Compound & Symmetry & System & Theory & Remark & Result \\
\hline
Ge3Ho8S21Sc4 & Pmn21, No. 31 & - & ML-r2SCAN & - & bulk modulus K 73 GPa \\
a-Ba0.5Zn0.5O0.73N0.18/SiGe3 stack & - & - & ML-r2SCAN with hybrid band edges & a learned potential made the glass; this method failed a lab check & ΔEc (Ba0.5Zn0.5O0.73N0.18 minus SiGe3) 0.83 eV \\
silver bismuth tungstate & C2/m, No. 12 & (20-1)-oriented surface & ML-r2SCAN+rVV10 & - & E_surf 0.69 J/m^2 \\
monoclinic lanthanum vanadate & - & - & ML-r2SCAN & - & ion-clamped dielectric constant 4.21 \\
Cmcm ZrGe2(001) on Pc Ag2ZnSiS4(010) & - & - & ML-r2SCAN+rVV10 & this method failed a lab check & W_sep 0.84 J/m^2 \\
Fm-3m Rh(100) on Pnma LaAsTe(001) & - & - & ML-r2SCAN+rVV10 with HSE06 band edges & this method failed a lab check & Schottky barrier height for electrons 0.10 eV \\
MoO18Zr17 & P3m1, No. 156 & - & ML-HSE06 & - & estimated energy band gap 0.00 eV \\
stack of two MoO3 monolayers & - & - & ML-r2SCAN+rVV10 & this method failed a lab check & work of separation W_sep 0.381 J/m^2 \\
nickel(II) sulfate & Cmcm, No. 63 & (010)-oriented surface & ML-r2SCAN+U & - & E_vac − E_VBM 8.56 eV \\
Mg (0001) (P63/mmc)/Zr2N2S (0001) (P63/mmc) & - & - & ML-r2SCAN+rVV10 & this method failed a lab check & W_sep 1.18 J/m^2 \\
SrGd2O4 & Pbcm & - & ML-r2SCAN+U & without LO-TO splitting & top zone-centre optical mode 604 1/cm \\
Cu10Fe3Li3Mn2Pd6 & Ima2, No. 46 & (100)-oriented surface & ML-r2SCAN & - & E_surf 1.52 J/m^2 \\